Estimates, from a fitted model

# ML-estimated band gap energy [eV]
K7N2O12PSr | 4.51
AgCsGaSe3 | 1.88
Mg2GeS2Se2 (P21/m) | 2.48
CuN2O4 | 2.68
Ni0.91Cr0.09WO4 | 2.81
AlFeO4Zn | 2.44
Cu6Ge3S15Sc2Zn3 | 2.02
Sr2.9La0.1Al2O6 | 5.80
Lu0.3Tb0.7VO4 | 3.55
BiCl3H3N | 3.19
Fe0.99Pb0.01I2 | 4.88
Pb0.02Sn0.98Ge3Te4 | 0.52
AuCrSe1.5S0.5 | 0.78
Sr6CoSi3Se9F9 | 2.39
CaNO2Sb | 2.77
Cu2V1.9Ru0.1O7 | 2.09
MnSe10Tl2 | 1.36
InCd4As0.81Br5.19 | 2.39
BiNbSe4 (C2/c) | 0.74
HS2Sc | 2.62
Y1.38Tm0.62O3 | 5.40
CaNdS6Sn2 | 1.23
Te0.6PbSe0.4 (Fm-3m) | 0.24
Cs0.25Rb0.75Ta6PbCl18 | 1.26
K3PrBr6 | 4.92
Hg2O4Pt | 1.74
AgAs0.9Sb0.1S2 | 2.01
Cl17FeNa3Ti3 | 2.04
Al0.4Cd0.55Sb0.45Te0.6 | 1.60
Cu2CdGeS0.5Se3.5 | 1.38
CsPbBr1.07F1.93 | 3.63
Ru0.95Rh0.05Te2 | 0.30